Machine-learning estimates, not calculations

[ML-predicted HSE06] α-aluminum(III) oxide (R-3c, No. 167), (Fe_Al + Nb_Al) complex: pair binding energy (> 0 is attractive) for neutral pair from neutral constituents = 1.86 eV
[surrogate HSE06] zinc-blende GaAs (F-43m), W on Ga's site next to interstitial H: pair binding energy (> 0 is attractive) for neutral pair from neutral constituents = 1.7 eV